Surrogate-model predictions

| Compound | Space group | System | Theory | Remark | Result |
|---|---|---|---|---|---|
| polar orthorhombic HfO2 | - | La at a site normally held by Hf with the F interstitial as its nearest neighbour | ML-HSE06 | shallow levels aren't counted | +1/0 transition level relative to the CBM (downward) 5.5 eV |
| zinc-blende SiGe | - | B on Si's site next to Ba on Ge's site, an ordered alloy | ML-predicted HSE06 | shallow levels aren't counted | transition level below conduction band (+1/0) 0.71 eV |
| zinc-blende InP | - | barium atom occupying an indium site next to gallium replacing a phosphorus atom | ML-predicted HSE06 | shallow levels aren't counted | +1/0 transition level relative to the CBM (downward) 0.8 eV |
| α-quartz SiO2 | - | nearest-neighbor pair of a F_i interstitial and the Si vacancy | ML-HSE06 | shallow levels aren't counted | -3/-5 thermodynamic level below the CBM 1.51 eV |
| α-GaN | - | substitutional Sn on the Ga site and an extra Cr atom between lattice sites side by side | surrogate HSE06 | shallow levels aren't counted | transition level below conduction band (+4/+3) 3.13 eV |
| molybdenite (MoS2) | P63/mmc | complex of substitutional Sn on the Mo site and one N atom in place of a host S atom at nearest-neighbour separation | ML-HSE06 | shallow levels aren't counted | charge transition level (-1/-2) below the conduction band minimum 0.49 eV |
| wurtzite ZnO | - | complex of F replacing an O atom and Fe at a Zn site | estimated HSE06 | shallow levels aren't counted | energy of the +2/+1 transition below the conduction band bottom 1.51 eV |
| germanium | - | P on Ge's site next to interstitial Cr | ML-predicted HSE06 | shallow levels aren't counted | energy of the +2/+1 transition below the conduction band bottom 0.49 eV |
| ZrSiO4 | I41/amd | Sc on Zr's site next to interstitial Zr | estimated HSE06 | shallow levels aren't counted | +3/+2 transition level relative to the CBM (downward) 2.65 eV |
| C-type Sc2O3 | - | C on O's site next to Lu on Sc's site | estimated HSE06 | shallow levels aren't counted | depth of the +4/+3 level below the CBM 2.99 eV |